Surrogate-model predictions for known or invented materials (not calculations).

SnSe in Fm-3m by ML-HSEsol -> heat of formation -0.4 eV per atom